Task: estimate the ML-r²SCAN+rVV10 result for Cu(111) on PbO(001) (litharge structure) (remark: this method failed a lab check).
Answer: reversible work per unit area to separate the interface into two free surfaces 0.74 J/m2

Q: What does ML-r²SCAN+rVV10 give for a (1̄11)-oriented surface of C₉H₁₄GdN₃O₁₀ in P1̄ (from the bulk band edges)?
A: The valence band maximum below the vacuum level is 6.59 eV.

Task: estimate the ML-HSE06 + spin-orbit coupling result for the Hg₀.₃₁₂₅Mg₀.₆₈₇₅S₀.₃₁₂₅Se₀.₆₈₇₅/In₀.₇₅Ga₀.₂₅As₀.₈₇₅P₀.₁₂₅ heterojunction, (001) orientation, at the in-plane lattice constant of InP (remark: this method failed a lab check).
Answer: conduction-band offset (In₀.₇₅Ga₀.₂₅As₀.₈₇₅P₀.₁₂₅ minus Hg₀.₃₁₂₅Mg₀.₆₈₇₅S₀.₃₁₂₅Se₀.₆₈₇₅) -0.34 eV

Q: What does ML-DFT-HSE06 give for Rb₂CrF₅ in C2/c?
A: The estimated E_gap is 5.41 eV.